Output of a DFT surrogate for materials that may not exist (not simulated directly)

ML-r2SCAN+rVV10 gives Ba3PtGa (P21/m) a predicted band gap with spin-orbit coupling of 0.0 eV.